B$_{2}$Be$_{2}$Mo$_{3}$ (Immm) / ML-r2SCAN / modulus of rigidity 203 GPa
CuZrF$_{6}$·4H$_{2}$O (P2$_{1}$/c) / ML-r2SCAN+rVV10 (remark: without LO-TO splitting) / ω$_{max}$(Γ) 3673 1/cm
Sr3PbSe3S (Pm-3m) / ML-r2SCAN+rVV10 / predicted energy band gap 1.2 eV
Rh$_{3}$SiTa$_{2}$ (P6$_{3}$/mmc), silicon–rhodium anti-site defect pair, charge: 0 / ML-r2SCAN / defect formation energy E$_{form}$ of a closely spaced antisite pair 1.3 eV